Rough figures, taken from calculations and perturbed at random

Compound	Space group	System	Functional	Remark	Result
alpha-Al2O3	-	substitutional Hf on the Al sublattice paired with substitutional Hf on the Al sublattice	approximate HSE06	-	binding energy of the complex formed via Hf_Al(-1) + Hf_Al(0) → Hf_Al–Hf_Al(-1) 1.86 eV
m-ZrO2	-	complex of F in place of one O atom and Sc at a Zr site	approximate HSE06	-	transition level above valence band (+1/0) 0.65 eV
fcc Ir	-	H in interstitial configuration	approximate r2SCAN	-	migration barrier (in all three dimensions) 0.04 eV
cubic Sc2O3	-	substitutional F on the O site with F on the O sublattice as its nearest neighbour	approximate HSE06	-	neutral-state association energy 0.18 eV
YOF	-	Fe on interstitial sites carrying total charge +1, rhombohedral, unpaired electrons: 3	approximate r2SCAN	-	diffusion barrier (within the (0 0 1) plane) 2.64 eV
Si	Fd-3m	0 state of interstitial Pd, diamond-cubic	approximate r2SCAN	-	energy barrier for diffusion (excluding formation) (in all three dimensions) 0.14 eV
ZnO	-	P_int in the +5 charge state, wurtzite	approximate r2SCAN	r2SCAN's barrier changed by +0.45 eV from the smaller supercell to the larger, so it may not be converged in the cell's size; In r2SCAN another form that isn't compact lies up to 0.2 eV below the one that the barrier counts from	migration barrier (in all three dimensions) 2.47 eV
3C-GaP	-	nearest-neighbour pair of a single S atom replacing P and a vacancy on the P sublattice	approximate HSE06	the host may rearrange around S_P–v_P(0); S_P–v_P can rearrange into a lower defect; v_P can rearrange into a lower defect	binding energy (positive if they attract) (S_P(+1) + v_P(-1) → S_P–v_P(0)) 0.78 eV